Neural-network predictions for materials that may not exist (not first-principles results).

Calculations on rhombohedral MgZnTeS (R3m) with ML-r²SCAN+rVV10 and r²SCAN yield a highest polar LO phonon frequency of 374 1/cm.

With ML-r2SCAN, we obtain for NaTaO2 (P63/mmc) a highest polar LO phonon frequency of 681 1/cm.

Calculations on rhombohedral Na2TeO4 (R-3) with ML-r2SCAN yield a highest polar LO phonon frequency of 831 1/cm.

With ML-r²SCAN+rVV10 and r²SCAN, we obtain for Al5P3Te3 (C2) a highest polar LO phonon frequency of 478 1/cm.

With ML-r²SCAN+rVV10 and r²SCAN, we obtain for RbTbSe2 (R-3m) a highest polar LO phonon frequency of 201 1/cm.

Calculations on triclinic CaBi5O9 (P1) with ML-r²SCAN+rVV10 and HSE06 yield a highest polar LO phonon frequency of 669 1/cm.

Calculations on orthorhombic Ba2BiAlO6 (Cmce) with ML-r²SCAN and r²SCAN+rVV10 yield a highest polar LO phonon frequency of 730 1/cm.

Calculations on tetragonal CrSnNbO6 (P42nm) with ML-PBEsol+U yield a highest polar LO phonon frequency of 783 1/cm.